| Crystal | Space group | Case | Functional | Remark | Result |
|---|---|---|---|---|---|
| Pt3Si on β-Ga2O3(100) | - | - | ML-r2SCAN with HSE06 band edges | this method failed a lab check | Schottky barrier Φn 0.76 eV |
| Nb2Cu2B | P4/mbm | (211) surface | ML-r²SCAN | - | WF 4.26 eV |
| a-Al₀.₄₃Si₀.₃₉Sr₀.₁₈O₁.₄₄₂N₀.₁₀₉ | - | - | ML-r²SCAN | a learned potential made the glass | predicted Eg including tail states 3.78 eV |
| a-Ti₀.₈Sc₀.₂O₁.₃₈N₀.₃₅/4H-SiC interface | - | - | ML-r2SCAN with hybrid band edges | a learned potential made the glass; this method failed a lab check | conduction-band offset ΔEc (Ti₀.₈Sc₀.₂O₁.₃₈N₀.₃₅ relative to 4H-SiC) -0.76 eV |
| amorphous As21Ge6Se73 | - | - | ML-r²SCAN | a learned potential made the glass | static relative permittivity 9.5 |
| SrAlSb2 | C2/c | (101) surface | ML-r2SCAN+rVV10 | - | surface energy 0.54 J/m^2 |
| Sc₃W | Immm, no. 71 | - | ML-r²SCAN | - | plasma frequency ωp 3.01 eV |
| BaZnTe2O7 | Ama2 | Cl on O's site | ML-r2SCAN with HSE06 band edges | further charges may be stable | E(0/+1) - E_VBM 2.59 eV |
| Ca₂Pt₃O₈ | C2/m, no. 12 | paired Ca-on-Pt and Pt-on-Ca antisites, charge: 0 | ML-r2SCAN+U | - | defect formation energy E_form of a closely spaced antisite pair 2.88 eV |
| carbon tet (CCl₄) | C2/c, no. 15 | (10-1) facet | ML-r2SCAN+rVV10 | - | E_vac − E_VBM 7.60 eV |
| TiN (001)/molybdite-structured MoO₃ (100) | - | - | ML-r2SCAN+rVV10 with HSE06 band edges | - | Schottky barrier Φn 0.37 eV |
| Ra2NiO4 | Pma2 | at 300 K | ML-r2SCAN+U | - | kL (no isotope scattering) 1.84 W/(m K) |
| SnSe₂ monolayer/Mo (100) interface | - | - | ML-r2SCAN+rVV10 with HSE06 band edges | this method failed a lab check | Schottky barrier Φn 0.29 eV |
| tetragonal Cu₂ZnGeS₄ (001)/cubic MgAu (110) junction | - | - | ML-r2SCAN+rVV10 | this method failed a lab check | ideal work of separation (W_sep) 1.06 J/m^2 |
| a-ZrO₂/crystalline SbC interface, with 4.5 interfacial O atoms per nm² | - | - | ML-r²SCAN | a learned potential made the glass; this method failed a lab check | effective work function 4.31 eV |
| cubic ScAl₃ (100) on an orthorhombic AlGaN₂ (010) [wurtzite (10-10)] substrate, fit 2 | - | - | ML-r2SCAN+rVV10 with HSE06 band edges | this method failed a lab check | Schottky barrier Φn 1.80 eV |
| TiV₂Re₂(301) slab | I4/mmm, no. 139 | - | ML-r²SCAN | - | surface energy 3.27 J/m^2 |
| LiVF₃ | P6₃22, no. 182 | fluorine self-interstitial | ML-HSE | further charges may be stable | E(-1/0) - E_VBM 1.38 eV |
| β-Al₀.₂₅In₀.₂₅Ga₁.₅O₃/β-Al₁.₂₅In₀.₅Ga₀.₂₅O₃ heterojunction on β-In₀.₂₅Ga₁.₇₅O₃(001) | - | - | an ML model of a dielectric-dependent hybrid + SOC | this method failed a lab check | barrier height for holes going from β-Al₀.₂₅In₀.₂₅Ga₁.₅O₃ to β-Al₁.₂₅In₀.₅Ga₀.₂₅O₃ 0.20 eV |
| HfPd9Zn2 | P4/mmm | - | ML-r²SCAN | - | bulk modulus B0 176 GPa |
| orthorhombic KAs (010) on β-ZrMo₂O₈ (20-1) | - | - | ML-r2SCAN+rVV10 with HSE06 band edges | - | barrier height for holes going from KAs to ZrMo₂O₈ 3.73 eV |
| amorphous C34N38Si28 at 3.070 g/cm³ | - | - | ML-r2SCAN+rVV10 | a learned potential made the glass | Young's modulus E 300 GPa |
| KIF5 | P21 | - | ML-r2SCAN+rVV10 | without LO-TO splitting | highest phonon wavenumber at q = 0 (without LO–TO splitting) 605 cm^-1 |
| zirconium (Zr) | P6₃/mmc, no. 194 | antimony dissolved at low concentration | ML-r²SCAN | - | solution enthalpy referenced to the pure solute element -1.50 eV |